Estimates for ideal, clean interfaces

Ni$_3$B(011) grown on Ta$_2$GaC(0001) | ML-predicted r2SCAN+rVV10 | work of separation 5.4 J/m2
Pd(111) on Ga2O3(11−20) (corundum structure) | ML-predicted r2SCAN+rVV10 (remark: this method failed a lab check: a work of adhesion's change between two substrates) | work of separation 1.5 J/m2
cubic ZrO$_2$(110) grown on CdZnTe$_2$(100) [zincblende (110)] | ML-predicted r2SCAN+rVV10 | work of separation 0.7 J/m2
CoGe(110) grown on PtGe(001) | ML-predicted r2SCAN+rVV10 | work of separation 2.9 J/m2
P4/mbm YB4(001) on P63/mmc Zr(10-10) | ML-predicted r2SCAN+rVV10 | work of separation 5.7 J/m2
Ni$_2$Ge(001) grown on YAlO$_3$(001) | ML-predicted r2SCAN+rVV10 (remark: this method failed a lab check: work of separation) | work of separation 1.6 J/m2
Nb$_2$C(01$\bar{1}$2) with a Ce(001) overlayer | ML-predicted r2SCAN+rVV10 (remark: this method has passed no lab check, and failed one on pairs that react) | work of separation 3 J/m2
MoP(10$\bar{1}$0) grown on SrH$_2$(011) | ML-predicted r2SCAN+rVV10 (remark: this method failed a lab check: work of separation) | work of separation 1.3 J/m2